Estimates for ideal, clean interfaces

formula	method	remark	W_sep [J m-2]
IrO2(100) on a MoSi2(001) substrate	estimated r2SCAN+rVV10	-	3.51
Fm-3m Co2FeAl(110) on Fm-3m SrF2(110)	estimated r2SCAN+rVV10	this method failed a lab check: work of separation	0.68
F-43m ZnSe(110) on I4/mmm OsAl2(001)	estimated r2SCAN+rVV10	-	1.1
SnSe(100) (Pnma) on a CdZnTe2(112) [zincblende (110)] substrate	estimated r2SCAN+rVV10	-	0.27
Hf5Si3(10-10) on a Zn2V2O7(021) substrate	estimated r2SCAN+rVV10	this method failed a lab check: work of separation	3.56
Y(0001) on a rhenium diboride-type ReB2(10−10) substrate	estimated r2SCAN+rVV10	this method has passed no lab check, and failed one on pairs that react	4.01
P42/mnm Ti2N(111) on Immm Li2PdO2(001)	estimated r2SCAN+rVV10	this method failed a lab check: work of separation	2.65
Fm-3m HoTe(100) on R-3m RbTbSe2(0001)	estimated r2SCAN+rVV10	this method failed a lab check: work of separation	0.23
P6/mmm VB2(10-12) on R-3m CuRhO2(10-11)	estimated r2SCAN+rVV10	this method failed a lab check: work of separation	3.91
Mo2C(101) on a Cu(110) substrate	estimated r2SCAN+rVV10	-	3.94
MoP(0001) on a TiC(100) substrate	estimated r2SCAN+rVV10	-	4.18
NbB(010) on a GaF3(01-12) substrate	estimated r2SCAN+rVV10	this method failed a lab check: work of separation	2.48
Pt(110) on a MgV2O6(001) substrate	estimated r2SCAN+rVV10	this method failed a lab check: work of separation	1.18
Cmcm YSi(111) on I41/amd Sn(101)	estimated r2SCAN+rVV10	-	1.53
SrSnO3(001) on a Gd3BiO3(100) substrate	estimated r2SCAN+rVV10	-	2.1
LiPb(11-20) on a Cu(111) substrate	estimated r2SCAN+rVV10	-	1.83
Nb(110) on a ZrO2(110) (polar orthorhombic hafnia type) substrate	estimated r2SCAN+rVV10	this method failed a lab check: a work of adhesion's change between two substrates	2.14
RhTe(10-10) on a Cu6Sn5(100) substrate	estimated r2SCAN+rVV10	-	1.39
YNi2(111) on a Zr3AlN(001) substrate	estimated r2SCAN+rVV10	-	2.79
Cmcm YGe3(001) on P6/mmm YSi2(10-10)	estimated r2SCAN+rVV10	-	1.61
α-W(100) on a Be(10-10) substrate	estimated r2SCAN+rVV10	-	4.69
Bi4Se3(0001) on a CaF2(111) substrate	estimated r2SCAN+rVV10	this method failed a lab check: work of separation	0.23
Ir2Si(010) on a Zr5Te4(100) substrate	estimated r2SCAN+rVV10	-	2.42
cubic La(100) on a Bi2Ru2O7(100) substrate	estimated r2SCAN+rVV10	-	5.87
Fm-3m Ca(110) on Cmcm Sr3Sn2O7(100)	estimated r2SCAN+rVV10	this method failed a lab check: work of separation	1.06
MnPt(001) on a CrB4(100) substrate	estimated r2SCAN+rVV10	-	5.65
CoSn2(101) on a V2AlC(10-10) substrate	estimated r2SCAN+rVV10	-	1.86
Pnma ZrGe(010) on I41/amd WB(112)	estimated r2SCAN+rVV10	-	3.19
Pnma Ca3SiO(110) on Pbam Pb3O4(110)	estimated r2SCAN+rVV10	-	1.63
Ba2Nb5O9(001) on a Cu3Sn(001) substrate	estimated r2SCAN+rVV10	-	1.26
P4/mmm NbRu(101) on I-42d AgAlTe2(110)	estimated r2SCAN+rVV10	this method failed a lab check: work of separation	2.09
AgMg(110) on a bixbyite-type Sc2O3(110) substrate	estimated r2SCAN+rVV10	this method failed a lab check: a work of adhesion's change between two substrates	1.35